Machine-learning estimates, not calculations

ML-predicted r2SCAN+rVV10 run on tetragonal AgAlS2(110) covered by rhombohedral KBrO3(11-20) finished: work of separation W_sep = 0.71 J/m2
ML-predicted r2SCAN+rVV10 run on tetragonal Zr3GeO8(001) covered by cubic SrMnO3(100) finished: work of separation W_sep = 1.76 J/m2
ML-predicted r2SCAN+rVV10 run on cubic RbF(100) covered by tetragonal Zr3Te(100) (remark: this method failed a lab check: work of separation) finished: work of separation W_sep = 0.79 J/m2
ML-predicted r2SCAN+rVV10 run on hexagonal La10Si8O3(10-10) covered by orthorhombic Co2Si(001) finished: work of separation W_sep = 2.89 J/m2
ML-predicted r2SCAN+rVV10 run on CuPd(110) on LaGaO3(120) (orthorhombic perovskite type) (remark: this method failed a lab check: a work of adhesion's change between two substrates) finished: work of separation W_sep = 1.37 J/m2
ML-predicted r2SCAN+rVV10 run on spinel ZnCr2O4(100) covered by cubic CrN(100) finished: work of separation W_sep = 1.98 J/m2
ML-predicted r2SCAN+rVV10 run on rhombohedral CuAlO2(11-20) covered by tetragonal TiAl(001) (remark: this method failed a lab check: work of separation) finished: work of separation W_sep = 2.53 J/m2
ML-predicted r2SCAN+rVV10 run on rhombohedral Bi2Te3(0001) covered by tetragonal FePt(101) (remark: this method failed a lab check: work of separation) finished: work of separation W_sep = 1.05 J/m2
ML-predicted r2SCAN+rVV10 run on tetragonal Mo3B2(100) covered by cubic Ir(110) finished: work of separation W_sep = 5.63 J/m2
ML-predicted r2SCAN+rVV10 run on rhombohedral GeSb2Te4(0001) covered by cubic LiZn(111) (remark: this method failed a lab check: work of separation) finished: work of separation W_sep = 1.08 J/m2
ML-predicted r2SCAN+rVV10 run on tetragonal Cu2HgGeS4(001) covered by tetragonal BaMoO4(001) finished: work of separation W_sep = 0.55 J/m2
ML-predicted r2SCAN+rVV10 run on Cmcm TiSi2(001) on P21212 Pd7Se4(010) finished: work of separation W_sep = 3 J/m2
ML-predicted r2SCAN+rVV10 run on Fm-3m PbS(100) on R-3m RbDyS2(0001) finished: work of separation W_sep = 0.21 J/m2
ML-predicted r2SCAN+rVV10 run on tetragonal Ta2Ni(110) covered by tetragonal VNi3(112) finished: work of separation W_sep = 5.73 J/m2
ML-predicted r2SCAN+rVV10 run on hexagonal AuSn(10-10) covered by cubic YP(100) finished: work of separation W_sep = 0.93 J/m2
ML-predicted r2SCAN+rVV10 run on tetragonal CdAs2(100) covered by hexagonal LaSeF(0001) finished: work of separation W_sep = 0.47 J/m2
ML-predicted r2SCAN+rVV10 run on tetragonal Ba3In2O6(001) covered by hexagonal MnBi(10-10) (remark: this method failed a lab check: work of separation) finished: work of separation W_sep = 0.52 J/m2
ML-predicted r2SCAN+rVV10 run on aragonite-type LaBO3(011) covered by cubic ScAl3(111) (remark: this method failed a lab check: work of separation) finished: work of separation W_sep = 1.25 J/m2
ML-predicted r2SCAN+rVV10 run on orthorhombic CrSBr(001) covered by orthorhombic Cu2GeTe3(101) (remark: this method failed a lab check: work of separation) finished: work of separation W_sep = 0.23 J/m2
ML-predicted r2SCAN+rVV10 run on tetragonal Zr3Te(110) covered by hexagonal Nb2GaC(0001) finished: work of separation W_sep = 4.39 J/m2
ML-predicted r2SCAN+rVV10 run on I4/mmm SrGa4(112) on Pm-3m TbHg(111) finished: work of separation W_sep = 1.97 J/m2
ML-predicted r2SCAN+rVV10 run on CsCl-type NdHg(111) covered by cubic V3Si(110) finished: work of separation W_sep = 3.17 J/m2
ML-predicted r2SCAN+rVV10 run on 1T-PdTe2(0001) covered by orthorhombic YGe(001) finished: work of separation W_sep = 1.3 J/m2
ML-predicted r2SCAN+rVV10 run on Na(110) on N-terminated TaN(10−12) (tungsten carbide structure) (remark: this method has passed no lab check, and failed one on pairs that react) finished: work of separation W_sep = 1.36 J/m2
ML-predicted r2SCAN+rVV10 run on Fm-3m Co2MnSi(111) on P63/mmc BN(0001) (remark: this method failed a lab check: work of separation) finished: work of separation W_sep = 0.71 J/m2
ML-predicted r2SCAN+rVV10 run on tetragonal Si3Ge(110) [diamond structure (100)] covered by orthorhombic SrNbO3(100) (remark: this method failed a lab check: work of separation) finished: work of separation W_sep = 1.91 J/m2
ML-predicted r2SCAN+rVV10 run on orthorhombic Y4C5(100) covered by hexagonal Hf(0001) finished: work of separation W_sep = 2.35 J/m2
ML-predicted r2SCAN+rVV10 run on rhombohedral RbTbSe2(0001) covered by hexagonal YCu5(11-21) (remark: this method failed a lab check: work of separation) finished: work of separation W_sep = 0.48 J/m2
ML-predicted r2SCAN+rVV10 run on Pm-3m ScAl3(111) on F-43m ZnSe(110) (remark: this method failed a lab check: work of separation) finished: work of separation W_sep = 0.97 J/m2
ML-predicted r2SCAN+rVV10 run on trigonal Si3N4(10-10) covered by antifluorite Rh2P(110) (remark: this method failed a lab check: work of separation) finished: work of separation W_sep = 2.04 J/m2
ML-predicted r2SCAN+rVV10 run on cubic ThN(111) covered by trigonal TiSe2(0001) finished: work of separation W_sep = 3.01 J/m2
ML-predicted r2SCAN+rVV10 run on Pm-3m CuAu3(100) on R-3m SmSI(0001) (remark: this method failed a lab check: work of separation) finished: work of separation W_sep = 0.49 J/m2